Throughout this document, values are a machine-learned model's estimates of what the named functional would produce, not calculations or measurements. Some random noise has been added.

The table lists the ML-estimated DFT-HSE06 incremental binding energy (separate cluster and interstitial minus the combined complex, all neutral) for an extra Nb atom between lattice sites bound to a vacancy decorated with one C on adjacent substitutional sites in silicon-I as 4.01 eV.
When Ga on Ti's site next to interstitial Pd in rutile TiO2 (P42/mnm) is treated with ML-estimated DFT-HSE06, the association energy (neutral defects, isolated defects minus complex) is 3.3 eV.
Turning to an interstitial Ta atom sitting between the IrGe (MnP type) film and the germanium(110) surface (remark: an idealized interface), the ML-estimated DFT-r2SCAN interface segregation energy amounts to about -3.5 eV.
In ML-estimated DFT-HSE06, the E_bind (energy cost of separating the pair) for neutral defects associated with a complex of substitutional palladium on the germanium site and hafnium in an interstitial position (Pd_Ge–Hf_i) in zinc-blende SiGe (F-43m, ordered alloy phase) is 2.2 eV.
Note that the ML-estimated DFT-HSE06 pair binding energy (neutral charge states, negative if unbound) for a single F adatom paired with one Zr atom adsorbed on the sheet at nearest-neighbour distance in ML tungsten disulfide is about 5.1 eV.
Result for the Mo_{Y}-Ag_{i} complex in cubic Y2O3 (Ia-3), ML-estimated DFT-HSE06 level, E_bind (neutral defects, positive if bound): 0.7 eV.
Density functional theory with ML-estimated DFT-HSE06 puts the trap binding energy (last interstitial only, all species neutral, positive if trapped) for the S_i defect attached to a dopant-vacancy complex of composition Be2V in diamond-cubic Ge (Fd-3m) at about 5.39 eV.
Density functional theory with ML-estimated DFT-HSE06 puts the binding energy (positive if they attract) (between neutral defects) for a S interstitial complexed with a substitutional La impurity at the Si site in β-Si3N4 (#176) at 1.9 eV.
Within ML-estimated DFT-HSE06, the association energy (neutral pair from neutral constituents, positive if bound) for Y on C's site next to interstitial F in C (Fd-3m) comes to 2.79 eV.
We report the ML-estimated DFT-HSE06 pairing energy (neutral pair from neutral constituents, positive means attraction) for a nearest-neighbor Be_Si–Agᵢ pair in Si as 2.1 eV.
The ML-estimated DFT-r2SCAN data give the relaxed separation energy per unit area for the copper(001)-on-divanadium carbide (111) interface carrying S impurities at 4.5e14 cm⁻² (remark: not checked against measurements) as 1.0 J m⁻².
In ML-estimated DFT-HSE06, the Eb (neutral defects, positive if bound) associated with the Li_Ge–Pt_i pair in zincblende GeSi (an ordered alloy) is 4.4 eV.
The ML-estimated DFT-HSE06 binding energy (neutral defects, energy released on pairing) for Si on B's site next to interstitial O in BN (F-43m) is 3.42 eV.
If ML-estimated DFT-HSE06 is used for substitutional strontium next to a molybdenum interstitial defect in Si, the resulting association energy for neutral pair from neutral constituents (energy cost of separating the pair) is about 2.3 eV.
Property: binding energy (positive if they attract) (between neutral defects); system: an iron–oxygen defect pair (Fe_i–O_i) in α-germanium; ML-estimated DFT-HSE06 value: 0.4 eV.
Note that the ML-estimated DFT-HSE06 binding energy (positive if they attract) (between neutral defects) for a Ni–Y defect pair (Ni_{Ge}–Y_{Ge}) in Ge is 1.8 eV.
